Surrogate-model predictions

Formula & Space group & System & Method & Remark & Result \\
\hline
C-type yttrium oxide & - & $\mathrm{P_{O}}$–$\mathrm{In_{Y}}$ center & ML-predicted HSE & - & E$_{bind}$ (> 0 is attractive) for Fermi energy at the conduction band edge 0.25 eV \\
bixbyite indium oxide & - & $\mathrm{O_{i}}$–$\mathrm{S_{O}}$ center & ML-predicted HSE & shallow levels aren't counted & E(2+/5+) - E$_{VBM}$ 0.91 eV \\
α-Al2O3 & R-3c & Ca on Al's site next to W on Al's site & ML-estimated HSE & shallow levels aren't counted & E(2−/−) - E$_{VBM}$ 6.97 eV \\
wurtzite gallium nitride & P6$_3$mc & $\mathrm{V_{Ga}}$–$\mathrm{Si_{N}}$ center & surrogate HSE & - & E$_{bind}$ (> 0 is attractive) for neutral defects 4.69 eV \\
cassiterite (tin dioxide) & - & $\mathrm{Si_{Sn}}$–$\mathrm{Ca_{Sn}}$ center & estimated HSE & - & E$_{bind}$ (> 0 is attractive) for $\mathrm{Ca_{Sn}}$′ + $\mathrm{Si_{Sn}}^{×}$ ⇌ ($\mathrm{Ca_{Sn}}$–$\mathrm{Si_{Sn}}$)′ 0.89 eV \\
zinc-blende ZnS & F-43m & interstitial Li next to interstitial Mn & ML-predicted HSE & - & E$_{bind}$ (> 0 is attractive) for $\mathrm{Li_{i}}^{•}$ + $\mathrm{Mn_{i}}$′ ⇌ ($\mathrm{Li_{i}}$–$\mathrm{Mn_{i}}$)$^{×}$ 0.97 eV \\
zincite (zinc oxide) & - & $\mathrm{H_{i}}$–$\mathrm{Te_{O}}$ center & estimated HSE & shallow levels aren't counted & E$_{CBM}$ - E(+/2+) 2.52 eV \\
4H-silicon carbide & - & $\mathrm{Cr_{i}}$–$\mathrm{As_{Si}}$ center & ML-estimated HSE & - & E$_{bind}$ (> 0 is attractive) for $\mathrm{As_{Si}}^{•}$ + $\mathrm{Cr_{i}}^{••}$ ⇌ ($\mathrm{As_{Si}}$–$\mathrm{Cr_{i}}$)$^{•••}$ -1.05 eV \\